Estimated by a model fitted to DFT

## quartz-type GeO2, In on Ge's site next to a vacancy of Ge
surrogate HSE06 results
remark: shallow levels aren't counted
energy of the -1/-2 transition above the valence band top: 4.02 eV

## HfO2 (Pca21), one Ag atom in place of a host Hf atom as a nearest neighbour of Lu occupying one Hf site
ML-HSE06 results
binding energy (attraction positive) for Ag_Hf(0) + Lu_Hf(-1) → Ag_Hf–Lu_Hf(-1): 0.44 eV

## wurtzite AlN (P63mc), V_Al defect next to the C-on-Al substitution
estimated HSE06 results
neutral-state association energy: 4.17 eV

## zinc-blende ZnSe, C_Se + V_Se complex in the +2 charge state
ML-r2SCAN results
migration energy: 1.64 eV

## hexagonal La2O3, substitutional Sb on the La site paired with a single Cd atom replacing La at nearest-neighbour distance
estimated HSE06 results
remark: shallow levels aren't counted
ε(-3/-5) referenced to the valence band edge: 5.16 eV

## Al2O3, Ta in interstitial configuration [+1], corundum
surrogate r2SCAN results
migration barrier: 2.8 eV

## diamond-cubic Ge, 1NN complex of the Cd_Ge substitutional defect with Cd on the Ge sublattice
ML-estimated HSE06 results
reaction energy gain for Cd_Ge(-2) + Cd_Ge(-2) + 4 h⁺ → Cd_Ge–Cd_Ge(0): 0.11 eV

## diamond cubic Si, vanadium at a substitutional site next to As at a substitutional site
ML-HSE06 results
binding energy (positive if they attract) (between neutral defects): 1.06 eV

## monoclinic ZrO2, +3 state of Al_i
ML-estimated HSE06 results
migration energy: 2.27 eV

## 4H-SiC (P63mc), Si vacancy next to a Na_i interstitial
ML-HSE06 results
energy gain upon v_Si(-1) + Na_i(+1) → v_Si–Na_i(0): 1.84 eV

## wurtzite GaN, Zr at a Ga site beside O at a N site
ML-HSE06 results
complex binding energy with E_F at mid-gap: -0.49 eV

## α-quartz SiO2, Br in place of one O atom next to a V_O vacancy
estimated HSE06 results
neutral complex dissociation energy: 1.11 eV

## bixbyite In2O3, Mo at an In site paired with W on the In site
estimated HSE06 results
remark: shallow levels aren't counted
+4/+3 level, VBM-referenced: 2 eV

## B4 ZnO, Ni_i-Zn_i pair
ML-estimated HSE06 results
energy lowering upon pairing, Ni_i(0) + Zn_i(+2) → Ni_i–Zn_i(+2): 0.28 eV

## AlAs (F-43m), Ga migration by the interstitial mechanism, zinc-blende, charge 0
ML-predicted r2SCAN results
migration energy: 1.15 eV

## β-Si3N4 (P63/m), nearest-neighbor pair of a Cr interstitial and K in place of one Si atom
ML-estimated HSE06 results
Fermi-level-dependent binding energy at the conduction band's bottom: -0.07 eV

## GaP (F-43m), Bi migration by the interstitial mechanism, zinc-blende, charge +3
ML-estimated r2SCAN results
migration barrier: 1.55 eV

## hafnon, HfSiO4, diffusing Ti interstitials carrying total charge 0
ML-estimated HSE06 results
migration barrier: 0.47 eV

## Ag (Fm-3m), N migration by the vacancy mechanism, fcc, on Ag's site, paired with a vacancy of Ag
ML-estimated r2SCAN results
migration barrier: 0.68 eV

## SiGe, ordered as zinc blende (the real alloy is random), 1NN complex of B occupying one Si site with P occupying one Ge site
ML-HSE06 results
binding energy, neutral complex from neutral partners: 1.4 eV

## cuprite Cu2O, Fe on Cu's site next to interstitial Fe
estimated HSE06 results
fixed-charge binding energy (q = 0): 0.58 eV

## TaN (P-6m2), Ru migration by the vacancy mechanism, WC-type, on N's site, paired with a vacancy of N
estimated r2SCAN results
migration barrier: 4.58 eV

## Si2N2O (Cmc21), interstitial B diffusion, orthorhombic, charge +1
ML-predicted r2SCAN results
migration enthalpy: 1.52 eV

## zinc-blende GaAs (F-43m), Al_Ga substitutional defect adjacent to C at an interstitial site
ML-predicted HSE06 results
energy released by the reaction Al_Ga(0) + C_i(-1) → Al_Ga–C_i(-1): 0.3 eV